Surrogate-model predictions

The silicon–iron complex (Si(La)–Fe(i)) in A-La2O3 was studied in ML-DFT-HSE06 (remark: shallow levels aren't counted), where its transition level ε(4+/3+) measured from the VBM equals 1.55 eV. Within estimated DFT-HSE06, the strontium–sodium complex (Sr(Hf)–Na(i)) in monoclinic HfO2 (remark: shallow levels aren't counted) is found to have a transition level ε(2+/1+) measured from the VBM of 0.33 eV. Within estimated DFT-HSE06, the sulfur–sulfur complex (S(C)–S(Si)) in 4H-SiC is found to have an association energy (> 0 is attractive) for neutral defects of 1.82 eV. Within ML-DFT-HSE06, the phosphorus–vacancy complex (P(Sn)–V(Sn)) in rutile SnO2 (P42/mnm) is found to have an association energy (> 0 is attractive) for P(Sn)^{1+} + V(Sn)^{4-} → (P(Sn)-V(Sn))^{3-} of 2.42 eV. Within ML-DFT-HSE06, the beryllium–phosphorus complex (Be(Hf)–P(O)) in hafnon (HfSiO4) is found to have an association energy (> 0 is attractive) for Be(Hf)^{0} + P(O)^{5+} → (Be(Hf)-P(O))^{5+} of 5.32 eV. The beryllium–carbon complex (Be(Al)–C(Al)) in AlN was studied in surrogate DFT-HSE06, where its association energy (> 0 is attractive) for Be(Al)^{0} + C(Al)^{1+} → (Be(Al)-C(Al))^{1+} equals 0.85 eV. The indium–yttrium complex (In(Al)–Y(Al)) in alpha-Al2O3 (R-3c) was studied in ML-estimated DFT-HSE06, where its association energy (> 0 is attractive) for In(Al)^{2-} + Y(Al)^{0} → (In(Al)-Y(Al))^{2-} equals 0.54 eV. Within estimated DFT-HSE06, the chlorine–fluorine complex (Cl(N)–F(i)) in GaN is found to have an association energy (> 0 is attractive) for neutral defects of 3.61 eV. Al on Si's site next to P on N's site in Si2N2O (Cmc21) was studied in ML-estimated DFT-HSE06, where its association energy (> 0 is attractive) for p-type limit, EF = Ev equals 2.75 eV. The nitrogen–fluorine complex (N(O)–F(i)) in rutile GeO2 (P42/mnm) was studied in estimated DFT-HSE06, where its association energy (> 0 is attractive) for N(O)^{0} + F(i)^{0} → (N(O)-F(i))^{0} equals 0.62 eV. Within surrogate DFT-r2SCAN, Sn(i) migration in In2O3 (Ia-3) (bixbyite, doubly positive) is found to have a migration barrier of 1.42 eV. The niobium–tellurium complex (Nb(Ga)–Te(As)) in GaAs was studied in estimated DFT-HSE06, where its association energy (> 0 is attractive) for EF = Ev + Eg/2 equals 0.27 eV. Within ML-predicted DFT-HSE06, interstitial Cu next to interstitial Ni in diamond cubic Si (Fd-3m) is found to have an association energy (> 0 is attractive) for Cu(i)^{1+} + Ni(i)^{0} → (Cu(i)-Ni(i))^{1+} of 0.12 eV. Within ML-predicted DFT-HSE06, the barium–potassium complex (Ba(Zr)–K(i)) in monoclinic ZrO2 (P21/c) (remark: shallow levels aren't counted) is found to have a transition level ε(1+/1-) measured from the VBM of 1.45 eV. Within ML-estimated DFT-HSE06, the germanium–platinum complex (Ge(C)–Pt(C)) in diamond (C) is found to have an association energy (> 0 is attractive) for Ge(C)^{0} + Pt(C)^{0} → (Ge(C)-Pt(C))^{0} of -0.22 eV. Within ML-estimated DFT-HSE06, the sulfur–manganese complex (S(O)–Mn(i)) in cubic Sc2O3 (Ia-3) (remark: shallow levels aren't counted) is found to have a transition level ε(3+/2+) measured from the VBM of 1.97 eV. Within ML-estimated DFT-HSE06, the aluminum–manganese complex (Al(Ga)–Mn(In)) in InGaZnO4 (P2/m) (ordered alloy) (remark: shallow levels aren't counted) is found to have a transition level ε(2+/1+) measured down from the CBM of 2.75 eV. Ni(i) migration in SrTiO3 (I4/mcm) (tetragonal, doubly positive) was studied in surrogate DFT-r2SCAN, where its migration barrier equals 2.06 eV. Within ML-estimated DFT-r2SCAN, Br migration by the vacancy mechanism in TiC (Fm-3m) (rock-salt, on Ti's site, paired with a vacancy of Ti) is found to have a migration barrier of 4.72 eV. Within ML-DFT-HSE06, the germanium–nitrogen complex (Ge(Hf)–N(i)) in ordered Hf0.5Zr0.5O2 (Pc) (ordered alloy) (remark: shallow levels aren't counted) is found to have a transition level ε(1+/1-) measured down from the CBM of 2.92 eV. Within ML-estimated DFT-HSE06, Ge on Si's site next to interstitial Fe in alpha-quartz SiO2 (P3221) is found to have an association energy (> 0 is attractive) for Ge(Si)^{0} + Fe(i)^{0} → (Ge(Si)-Fe(i))^{0} of 0.49 eV. Within estimated DFT-r2SCAN, V(Ir)-mediated O(Ir) diffusion in Ir is found to have a migration barrier of 1.7 eV. Within ML-DFT-HSE06, the carbon–hydrogen complex (C(O)–H(i)) in rhombohedral LaAlO3 (remark: shallow levels aren't counted) is found to have a transition level ε(5+/3+) measured from the VBM of 2.01 eV. The carbon–copper complex (C(Y)–Cu(i)) in cubic Y2O3 (Ia-3) was studied in estimated DFT-HSE06 (remark: shallow levels aren't counted), where its transition level ε(3-/4-) measured down from the CBM equals 0.62 eV.